Task: estimate the ML-r²SCAN+U result for LaTi3O6 (space group P212121) (remark: without LO-TO splitting).
Answer: highest optical phonon frequency at Γ 690 cm⁻¹

Q: What does ML-PBE0 give for Sc2MoO6 (space group P42/mnm) (remark: without LO-TO splitting)?
A: The highest optical phonon frequency at Γ is 847 cm⁻¹.